{"formula": "a-(TiO2)0.451(HfO2)0.451(Ta2O5)0.099", "xc": "ML-r2SCAN", "remark": "a learned potential made the glass", "zero-frequency dielectric constant": 22}
{"formula": "a-(CaO)0.47(SiO2)0.41(GeO2)0.12", "xc": "ML-r2SCAN", "remark": "a learned potential made the glass", "zero-frequency dielectric constant": 9}
{"formula": "a-Ge11Sb31Se58 (at.%)", "xc": "ML-r2SCAN", "remark": "a learned potential made the glass", "zero-frequency dielectric constant": 21}
{"formula": "a-La0.94Zr0.06O1.27N0.173", "xc": "ML-r2SCAN", "remark": "a learned potential made the glass", "zero-frequency dielectric constant": 27}
{"formula": "a-Ta43P6Se51 (at.%)", "xc": "ML-r2SCAN", "remark": "a learned potential made the glass", "zero-frequency dielectric constant": 18}
{"formula": "a-(Bi2O3)0.25(GeO2)0.312(SiO2)0.3(TeO2)0.137", "xc": "ML-r2SCAN", "remark": "a learned potential made the glass", "zero-frequency dielectric constant": 14}
{"formula": "a-(HfO2)0.586(Ta2O5)0.149(TiO2)0.264", "xc": "ML-r2SCAN", "remark": "a learned potential made the glass", "zero-frequency dielectric constant": 21}
{"formula": "a-Si₂₆.₁Y₅.₉B₂.₈O₆₅.₂", "xc": "ML-r2SCAN", "remark": "a learned potential made the glass", "zero-frequency dielectric constant": 5.6}
{"formula": "a-Ag18Al15Se67 (at.%)", "xc": "ML-r2SCAN", "remark": "a learned potential made the glass", "zero-frequency dielectric constant": 16}
{"formula": "amorphous Ga57Zn43 oxide", "xc": "ML-r2SCAN", "remark": "a learned potential made the glass", "zero-frequency dielectric constant": 12}
{"formula": "a-(ZrO2)0.679(La2O3)0.212(HfO2)0.109", "xc": "ML-r2SCAN", "remark": "a learned potential made the glass", "zero-frequency dielectric constant": 24}
{"formula": "a-(La2O3)0.512(HfO2)0.347(Ga2O3)0.107(Al2O3)0.033", "xc": "ML-r2SCAN", "remark": "a learned potential made the glass", "zero-frequency dielectric constant": 22}
{"formula": "a-(MgO)0.77(SiO2)0.23", "xc": "ML-r2SCAN", "remark": "a learned potential made the glass", "zero-frequency dielectric constant": 9}
{"formula": "a-(Ga2O3)0.64(P2O5)0.25(Al2O3)0.11", "xc": "ML-r2SCAN", "remark": "a learned potential made the glass", "zero-frequency dielectric constant": 8}
{"formula": "amorphous Si64N36 oxide", "xc": "ML-r2SCAN", "remark": "a learned potential made the glass", "zero-frequency dielectric constant": 4.8}
{"formula": "a-(Ga2O3)0.37(GeO2)0.438(SiO2)0.192", "xc": "ML-r2SCAN", "remark": "a learned potential made the glass", "zero-frequency dielectric constant": 9}
{"formula": "amorphous In30Li9Te54S7", "xc": "ML-r2SCAN", "remark": "a learned potential made the glass", "zero-frequency dielectric constant": 20}
{"formula": "a-(Nb2O5)0.55(Ta2O5)0.45", "xc": "ML-r2SCAN", "remark": "a learned potential made the glass", "zero-frequency dielectric constant": 22}
{"formula": "a-(Bi2O3)0.449(SiO2)0.29(PbO)0.261", "xc": "ML-r2SCAN", "remark": "a learned potential made the glass", "zero-frequency dielectric constant": 21}
{"formula": "a-(Nb2O5)0.754(TiO2)0.246", "xc": "ML-r2SCAN", "remark": "a learned potential made the glass", "zero-frequency dielectric constant": 25}
{"formula": "a-(ZnO)0.375(SiO2)0.295(Ga2O3)0.136(WO3)0.193", "xc": "ML-r2SCAN", "remark": "a learned potential made the glass", "zero-frequency dielectric constant": 9}
{"formula": "amorphous Si41Hf38Al21 oxide", "xc": "ML-r2SCAN", "remark": "a learned potential made the glass", "zero-frequency dielectric constant": 9}
{"formula": "a-Si81H19 (density 2.272 g/cm³)", "xc": "ML-r2SCAN", "remark": "a learned potential made the glass", "zero-frequency dielectric constant": 15}
{"formula": "a-W0.81Al0.17Sc0.02O1.81N0.603", "xc": "ML-r2SCAN", "remark": "a learned potential made the glass", "zero-frequency dielectric constant": 13}